These calculated values have been blurred a little, so none is exact.

The approximate r2SCAN meta-GGA number for the lowest energy found relative to the nearest pair (charge -2, 4.77 Å apart) of a C–vacancy defect pair (C_S–V_S) in molybdenite (MoS2) (#194) is about 0.28 eV.
For the electron barrier for a Nb4N5(100) contact on YVO4(100) (remark: this method failed a lab check: a barrier's change between two metals on one substrate), the approximate r2SCAN+rVV10 with HSE06 band edges value is about 0.01 eV.
Next is the GaAs/Ge(001) heterojunction with Sb replacing an interfacial Ge atom (1.55·10¹⁴ at./cm²), where approximate HSE06 hybrid DFT puts the energy relative to the main interface site (in place of Ge, in the third atomic layer of Ge) at about 0.0 eV.
The value we adopt for the approximate HSE06 with spin–orbit coupling electron barrier from the first layer into the second of the InAsP (P fraction 0.5625)–InPSb (Sb fraction 0.1875) heterointerface, (001) orientation, at the in-plane lattice constant of GaSb is about 0.1 eV.
When InGaSb2(100) [zincblende (110)] on top of SnTe(110) is treated with approximate r2SCAN+rVV10 with HSE06 band edges, the valence offset (film less substrate) is about 0.03 eV.
This section concerns In hopping between interstitial positions in ordered ferroelectric ZrHfO4 (#7, charge state +3) (remark: r2SCAN's barrier changed by +0.40 eV from the smaller supercell to the larger, so it may not be converged in the cell's size), whose migration barrier (along [1 0 0]) in approximate r2SCAN meta-GGA is 2.29 eV.
The value we adopt for the approximate PBE0 binding energy (positive if they attract) (C_O(-2) + Y_Hf(-1) → C_O–Y_Hf(-3)) of a C–Y defect pair (C_O–Y_Hf) in monoclinic HfO2 (#14) is about -0.83 eV.
As for the β-(Al0.25Ga0.75)2O3–β-AlGaO3 heterointerface, (010) orientation, at the in-plane lattice constant of β-AlGaO3 (remark: this method failed a lab check: barrier for holes), the hole barrier from the first layer into the second with approximate dielectric-dependent hybrid with spin–orbit coupling comes out at 0.11 eV.
Approximate HSE06 hybrid DFT predicts the binding energy (positive if they attract) (between neutral defects) for a Ca–Mg defect pair (Ca_Al–Mg_Al) in wurtzite AlN to be 0.6 eV.
The vacancy formation energy for V_Ti-mediated Cr_Ti diffusion in hcp Ti (#194), according to approximate r2SCAN meta-GGA, is 2.38 eV.
